| Formula | Symmetry | System | Theory | Remark | Result |
|---|---|---|---|---|---|
| tin(II) sulfide | Pnma | (210) surface | ML-r2SCAN | - | surface formation energy 0.2 J m⁻² |
| β-Al0.25In0.5Ga1.25O3/β-Ga2O3 interface on β-Ga2O3(−201) | - | - | an ML model of a dielectric-dependent hybrid with spin–orbit coupling | this method failed a lab check | conduction band offset ΔEc (positive if lower in β-Al0.25In0.5Ga1.25O3) 0.0 eV |
| Sc3Mg4Al | I4/mmm | - | ML-r2SCAN | - | modulus of rigidity (G) 34 GPa |
| PdNi2F6 | I4/mmm | - | ML-r2SCAN+U | - | hole effective mass mp* 4 m0 |
| SrFe4Ni8 | I4/mmm | - | ML-r2SCAN | - | modulus of rigidity (G) 64 GPa |
| Rh(110) (Fm-3m) on Cu2HgGeS4(103) (I-42m) | - | - | ML-r2SCAN+rVV10 | this method failed a lab check | work of separation 2.7 J m⁻² |
| Ti4C | C2/m | (111) surface | ML-r2SCAN | - | surface formation energy 2.2 J m⁻² |
| GaInCu2Se4 | I-42m | calculated at 300 K | ML-r2SCAN | - | lattice thermal conductivity κl in the absence of isotopic disorder 7 W/m·K |